Surrogate-model predictions for known or invented materials.

We ran ML-r²SCAN+U on CaMnNbV3O13 (space group P-1) and found that its separation between the lowest conduction band and the next one of the same spin is 0.07 eV.

When NdY3Mo4O14 (space group P-1) is calculated with ML-r²SCAN+U, the separation between the lowest conduction band and the next one of the same spin is 0.28 eV.

When LiMgCoP3O10 (space group P-1) is calculated with ML-r²SCAN+U, the separation between the lowest conduction band and the next one of the same spin is 0.41 eV.

We ran ML-r²SCAN+U on CrCu2SO8 (space group Cmcm) and found that its separation between the lowest conduction band and the next one of the same spin is 0.03 eV.

We ran ML-r²SCAN+U on Al3VO6 (space group C2) and found that its separation between the lowest conduction band and the next one of the same spin is 1.07 eV.

When K2VBr2F4 (space group Fmmm) is calculated with ML-r²SCAN+U, the separation between the lowest conduction band and the next one of the same spin is 0.02 eV.

We ran ML-r2SCAN on Mn3PtO8 (space group R-3m) and found that its separation between the lowest conduction band and the next one of the same spin is 0.18 eV.

When Ra2Cu3PtF14 (space group Pnma) is calculated with ML-r2SCAN, the separation between the lowest conduction band and the next one of the same spin is 0.01 eV.

We ran ML-r²SCAN+U on Nd8Cr7RhO24 (space group P-1) and found that its separation between the lowest conduction band and the next one of the same spin is 0.13 eV.

We ran ML-r²SCAN+rVV10 on NaNp3Cd3Ag2Br21 (space group C2/m) and found that its separation between the lowest conduction band and the next one of the same spin is 0.03 eV.

When K2PaU2Te6 (space group C2/m) is calculated with ML-r²SCAN+rVV10, the separation between the lowest conduction band and the next one of the same spin is 0.07 eV.

When Sr2MnO3 (space group C2/c) is calculated with ML-r²SCAN+U, the separation between the lowest conduction band and the next one of the same spin is 0.69 eV.